At the ML-r2SCAN level, a Tb contact on CdZnTe₂(001) shows an interfacial energy σ of -2.06 J/m2.

According to ML-r2SCAN+rVV10, a FGaO(001) slab (P4/nmm) has an IP of 8.71 eV.

At the ML-r2SCAN level, an Ag₂SnSr₂(001) slab (C2/c) shows a WF of 2.96 eV.

At the ML-r2SCAN level, the dilute limit of S doping in bcc columbium shows an E_sol relative to the pure solute element of -0.95 eV.